Formula	Space group	System	Method	Remark	Result
tetragonal CuInSiF4	I-4	(102) surface plane	ML-RPBE	-	ΔE_S (RPBE) 0.00 eV
orthorhombic Ba2Mg2Zn3AgPt3	Amm2	(010) surface plane	ML-r²SCAN	-	work function Φ 3.13 eV
amorphous Hf0.79Y0.15Zr0.06O1.676N0.166	-	-	ML-r²SCAN+rVV10	a learned potential made the glass	formation energy -3.56 eV per atom
1L-GaS on a Pt(110) electrode	-	-	ML-r²SCAN+rVV10 with HSE06 band edges	this method failed a lab check	barrier height Φ_Bn 1.03 eV
amorphous 49La2O3-28Li2O-23Nb2O5 (mol%)	-	-	ML-r²SCAN+rVV10	a learned potential made the glass	density 5.40 g/cm3
amorphous Si0.8In0.2O1.9 on Si	-	-	ML-r²SCAN with hybrid band edges	a learned potential made the glass; this method failed a lab check	conduction-edge offset (Si0.8In0.2O1.9 minus Si) 1.29 eV
YSe on Si(111), with segregated Mg	-	-	ML-r²SCAN	-	interfacial energy 0.26 J/m2
monoclinic Ba2MgSi2O7	-	chlorine-on-oxygen substitution (ClO)	ML-DD-RSH-CAM	further charges may be stable	trap level E_t − E_v (+/0) 6.72 eV
Ba2CuAu3	Fmmm	(113) surface	an ML model of the study of adsorption in HSE06+D4 (starting from r²SCAN's structures)	-	energy of adsorption of hydrogen from D4-corrected HSE06 -0.27 eV
monoclinic K10Ag2XeCl10	C2/m	neutral vacancy on the chlorine sublattice (VCl), Cl-rich limit	ML-r²SCAN+rVV10	-	formation energy E_f 4.50 eV
rhombohedral HgAlPSe	R3m	selenium interstitial migration, path: the easiest	ML-r²SCAN+rVV10 on a learned potential's paths	-	migration barrier 0.51 eV
InWN3	P21	-	ML-r²SCAN	-	estimated VBM–CBM gap 1.93 eV
LaTh3C4	Cm	(021) surface	ML-r²SCAN+rVV10	-	work function Φ 2.63 eV
rhombohedral AlSi6P	R3m	interstitial hydrogen (H_i)	ML-DD-RSH-CAM	further charges may be stable	trap level E_t − E_v (+/0) 0.82 eV
rhombohedral Eu3Si6B2MoIr6	R-3m	-	ML-HSE06	-	estimated VBM–CBM gap 0.00 eV
monoclinic Co7Ge4	Cm	-	ML-r²SCAN	-	rigidity modulus 65 GPa